Values estimated by a neural network for materials that may not exist (not first-principles results)

crystal  symmetry  case  theory  lattice thermal conductivity along the c axis [W m-1 K-1]
ZnCl2  R-3m, #166  absolute temperature 300 K  ML-r²SCAN+rVV10  0.87
Ag2MgSnTe4  I-42m, #121  absolute temperature 300 K  ML-r²SCAN+rVV10  0.81
YCuO2  R-3m, #166  absolute temperature 300 K  ML-DFT (r2SCAN)  25.2
Y3InGa2N6O24  R-3m, #166  absolute temperature 300 K  ML-DFT (r2SCAN)  1.35
CsNbO3  P21/c, #14  absolute temperature 300 K  ML-DFT (r2SCAN)  0.97
BaAl(BO3)Cl2  P-1, #2  absolute temperature 300 K  ML-DFT (r2SCAN)  1.03
ordered PoTe0.5S1.5  P-6m2, #187  absolute temperature 300 K  ML-r²SCAN+rVV10  0.69
ordered InTe0.5Se0.5  P-6m2, #187  absolute temperature 300 K  ML-r²SCAN+rVV10  0.91
NaCrThSe4  Imma, #74  absolute temperature 300 K  ML-DFT (r2SCAN)  1.71
MgInAlS4  I-4  at 300 K  ML-DFT (r2SCAN)  8.8
Ca2Y2Br5F5  C2/m, #12  absolute temperature 300 K  ML-DFT (r2SCAN)  0.93
Co5CrO8  R-3m, #166  absolute temperature 300 K  ML-r²SCAN+U  47
V5N2O17  C2/m, #12  absolute temperature 300 K  ML-DFT (r2SCAN)  1.43
Sm3AlPbSe2O11  P4/nmm, #129  absolute temperature 300 K  ML-DFT (r2SCAN)  1.56
KLuMg3Se5  P-1, #2  absolute temperature 300 K  ML-DFT (r2SCAN)  1.11
Ba2NiTeO6  I4/m  at 300 K  ML-DFT (r2SCAN)  3.23